Estimates, from a fitted model

Typical value at room temperature, ML-estimated refractive index n of K3Tb4H3S3O18: 1.74